Estimates for ideal, clean interfaces

We ran ML-r2SCAN+rVV10 on Cmcm ScSi(001) on P-3m1 SrMg2As2(0001) (remark: this method failed a lab check: work of separation) and found that its work of separation is 1.2 J/m². When orthorhombic ScSi(010)/TiO2(112) [I4_1/amd] is calculated with ML-r2SCAN+rVV10 (remark: this method failed a lab check: work of separation), the work of separation is 1.9 J/m². We ran ML-r2SCAN+rVV10 on Pnma PtGe(001) on Fm-3m Al(100) and found that its work of separation is 2.1 J/m². When rhombohedral TlBiS2(01-12)/rhombohedral B(10-11) is calculated with ML-r2SCAN+rVV10, the work of separation is 2.1 J/m². When cubic LaSe(100)/hexagonal LiO(10-12) is calculated with ML-r2SCAN+rVV10 (remark: this method failed a lab check: work of separation), the work of separation is 4 J/m². We ran ML-r2SCAN+rVV10 on L12 ThRh3(100)/hexagonal Co(0001) and found that its work of separation is 4.2 J/m². We ran ML-r2SCAN+rVV10 on Pmc21 AlGaN2(110) [wurtzite (10-10)] on Pnma BaCu2Se2(001) and found that its work of separation is 1.3 J/m². We ran ML-r2SCAN+rVV10 on tetragonal BaCu2O2(100)/rhombohedral NaBiO3(0001) and found that its work of separation is 1.2 J/m².